- interface of Ga$_{0.125}$Al$_{0.875}$As with In$_{0.125}$Ga$_{0.875}$As$_{0.125}$Sb$_{0.875}$ on a (001) AlAs$_{0.625}$Sb$_{0.375}$ substrate: ML-HSE06 with spin–orbit coupling (remark: this method failed a lab check) valence-band edge of the first layer above that of the second layer -1.22 eV
- Ga1 N1 Ti3 in #221: ML-r²SCAN resistivity ρ at 300 K 73 μΩ·cm
- Cc Cu2SnS3(010) on Ia-3 Y2O3(110): ML-r2SCAN+rVV10 (remark: this method failed a lab check) interface separation energy 1.32 J m⁻²
- two-layer Mg$_{2}$CuO$_{2}$Br$_{2}$ slab: ML-r2SCAN+rVV10 (remark: this method failed a lab check) separation work 0.256 J m⁻²
- Gd4 O8 Ti1 in #62, (100) face, from the bulk band edges: ML-HSE06 ionization potential 6.49 eV
- N5 Zr4 in #87: ML-r2SCAN, quasi-harmonic to first order r2SCAN-calculated average linear thermal expansivity at T = 300 K 7.2 ppm/K
- Co2 Mn1 Nb3 Rh2 in #224: ML-r²SCAN K$_{0}$ 199 GPa
- Pd5Au4Al in P-1: ML-r²SCAN intraband plasma frequency 5.41 eV